crystal  space group  theory  electron density of states mass [m_e]
Cs<sub>3</sub>Ba<sub>2</sub>NpTe<sub>6</sub>  C2/m, no. 12  ML-r2SCAN+rVV10  4.2
ErCrTeO<sub>6</sub>  P-31c, no. 163  ML-r2SCAN+U  0.91
C10H22N4S10  C2  ML-r2SCAN+rVV10  5.7
C<sub>2</sub>H<sub>7</sub>MnO<sub>8</sub>V  P2<sub>1</sub>/c, no. 14  ML-r2SCAN+U+rVV10  12.9
Ca<sub>2</sub>SnMn<sub>2</sub>O<sub>7</sub>  P-42<sub>1</sub>m, no. 113  ML-r2SCAN  1.68
K<sub>4</sub>Zr<sub>2</sub>OSe<sub>10</sub>  Pca2<sub>1</sub>, no. 29  ML-r2SCAN+rVV10  2.52
NaPtPaS<sub>3</sub>  Cmcm, no. 63  ML-r2SCAN  16.8
Ag<sub>2</sub>MgGeTe<sub>4</sub>  Pmn2<sub>1</sub>, no. 31  ML-r2SCAN+rVV10  0.189